Estimates from a network trained on simulations for known or invented materials

Zr5ErY3C8 (space group #65) by ML-DFT (r2SCAN) (remark: 4f levels left out) -> estimated band gap 0.00 eV